These calculated values have been blurred a little, so none is exact.

Approximate HSE06 | a pair made of a F dopant on an O site and a N dopant on an O site in α-SnO (No. 129) | binding energy of the complex (neutral pair from neutral constituents, > 0 is attractive) | 0.77 eV
The approximate r²SCAN upper bound on the 3D migration barrier for Ar interstitial migration in SnO2 (No. 136, rutile, q=0) is 2.19 eV.
The approximate HSE06 functional places the E_mig within the (0 0 1) plane for V(O)-mediated S(O) diffusion in BeO (No. 186, wurtzite, q=+2) at 2.41 eV.
The short answer is that the approximate r²SCAN relative energy of the most stable configuration found at 4.37 Å separation (q = +2, closest pair set to zero) for a pair made of an O dopant on a N site and an O dopant on a N site in wurtzite AlN is about -0.15 eV.
For reference, the approximate r²SCAN activation energy for diffusion for V(Ta)-mediated Si(Ta) diffusion in Ta (No. 229, bcc) is about 3.60 eV.
Question: For a pair made of a N dopant on a Se site and a Se vacancy in zinc-blende ZnSe, what is the binding energy of the complex (Fermi level at the valence band maximum, > 0 is attractive) in approximate HSE06? Answer: about 1.11 eV.
We consider Zn in place of Ge or Si at the interface of Ge on Si0.25Ge0.75(001) (0.79×10¹⁴ per cm²) (remark: the alloy is an ordered stand-in), for which the approximate r²SCAN ΔE_seg (bulk Ge → interface) is about 0.06 eV.
Evaluating the (+1/0) donor level above the valence band for a pair made of a Ca dopant on an Al site and a Si dopant on an Al site in α-Al2O3 (No. 167) with approximate HSE06 gives 0.04 eV.
At the approximate r²SCAN+rVV10 with HSE06 band edges level, the conduction band lineup (CdCN2 measured from YAlO3) for R-3m CdCN2(01-12) on Pnma YAlO3(001) is -1.82 eV.
As for a pair made of an Al dopant on a Hf site and a C dopant on an O site in HfZrO4 (No. 7, an ordered alloy), the metastable (+1/0) donor level below the conduction band with approximate HSE06 comes out at 2.17 eV.
If approximate r²SCAN is used for V(Ir)-mediated Mo(Ir) diffusion in Ir (No. 225, fcc), the resulting 3D migration energy barrier Em is about 2.89 eV.
Result for the Al2O3 (11−20) (corundum type)–Bi (0001) interface (remark: this method failed a lab check: a work of adhesion's change between two substrates), approximate r²SCAN+rVV10 level, interface separation energy: 0.36 J/m2.
In the case of V(P)-mediated N(P) diffusion in InP (No. 216, zinc-blende, q=+1), the 3D migration energy barrier Em from approximate r²SCAN is 2.7 eV.
